Machine-learning estimates, not calculations

At the estimated r2SCAN+rVV10 level, CsCl-type TiTc(110) deposited on hexagonal Sr(10-11) shows a separation work of 1.81 J m-2. At the estimated r2SCAN+rVV10 level, hexagonal Hf(0001) deposited on cubic Xe(111) (remark: this method failed a lab check: work of separation) shows a separation work of 0.21 J m-2.